Estimated by a model fitted to DFT

At the surrogate HSE06 level, Fe in an interstitial position neighboring a N substitutional in c-Si shows a binding energy E$_{b}$ for neutral pair from neutral constituents (positive means attraction) of 1.31 eV.

According to ML-HSE06, a substitutional P impurity at the C site neighboring a substitutional Be impurity at the Si site in zinc-blende CSi (remark: shallow levels aren't counted) has a transition level ε(0/-1) measured down from the CBM of 1.45 eV.

According to ML-predicted HSE06, Ni in an interstitial position neighboring Cu in an interstitial position in wurtzite BeO (P6$_{3}$mc) (remark: shallow levels aren't counted) has a transition level ε(+4/+3) measured from the VBM of 1.84 eV.

According to ML-HSE06, Cu in an interstitial position neighboring a substitutional P impurity at the Si site in alpha-quartz O$_{2}$Si (P3$_{2}$21) has a binding energy E$_{b}$ for P$_{Si}^{+1}$ + Cu$_{i}^{+1}$ -> (P$_{Si}$–Cu$_{i}$)$^{+2}$ (positive means attraction) of -1.29 eV.

According to ML-predicted HSE06, interstitial Mn diffusion in rutile O$_{2}$Ti (P4$_{2}$/mnm) (triply positive) has a migration barrier of 0.87 eV.

According to surrogate HSE06, a Te substitutional neighboring a S substitutional in cubic diamond (C) (remark: shallow levels aren't counted) has a transition level ε(+3/+2) measured from the VBM of 0.1 eV.

According to ML-estimated HSE06, C on O's site next to N on O's site in cubic Y2O3 (Ia-3) has a binding energy E$_{b}$ for neutral pair from neutral constituents (positive means attraction) of 2.51 eV.

According to ML-predicted HSE06, a vacant Ga site neighboring a substitutional Te impurity at the O site in beta-Ga$_{2}$O$_{3}$ (remark: shallow levels aren't counted) has an acceptor ionization energy (0/-1) of 2.53 eV.

According to ML-HSE06, interstitial O neighboring a substitutional Cd impurity at the Hf site in monoclinic HfO$_{2}$ (P2$_{1}$/c) has a binding energy E$_{b}$ for E$_{F}$ at the CBM (positive means attraction) of -0.55 eV.

According to ML-predicted HSE06, interstitial Ge diffusion in fluorite-type CaF$_{2}$ (Fm$\bar{3}$m) (doubly negative) has a migration barrier of 1.12 eV.

According to ML-estimated HSE06, the P–vacancy pair moving on the Al sublattice in wurtzite AlN (P6$_{3}$mc) (singly negative) has a migration barrier of 3.72 eV.

At the ML-predicted HSE06 level, Li on Zr's site next to interstitial H in monoclinic ZrO2 (P21/c) shows a binding energy E$_{b}$ for neutral pair from neutral constituents (positive means attraction) of 4.95 eV.

At the ML-estimated HSE06 level, Cd on Zr's site next to W on Hf's site in HfZrO4 (Pc) (an ordered alloy) shows a binding energy E$_{b}$ for E$_{F}$ at midgap (positive means attraction) of 1.01 eV.

According to ML-predicted HSE06, N on As's site next to interstitial F in zinc-blende GaAs (F-43m) (remark: shallow levels aren't counted) has a transition level ε(+1/-1) measured from the VBM of 0.32 eV.

At the ML-predicted HSE06 level, a substitutional Nb impurity at the Mo site neighboring a substitutional Ga impurity at the Mo site in molybdenite (MoS$_{2}$) (P6$_{3}$/mmc) (remark: shallow levels aren't counted) shows a transition level ε(-2/-3) measured from the VBM of 0.96 eV.

At the ML-HSE06 level, Br on O's site next to interstitial Co in α-SnO (P4/nmm) shows a binding energy E$_{b}$ for Br$_{O}^{+1}$ + Co$_{i}^{+2}$ -> (Br$_{O}$–Co$_{i}$)$^{+3}$ (positive means attraction) of -0.53 eV.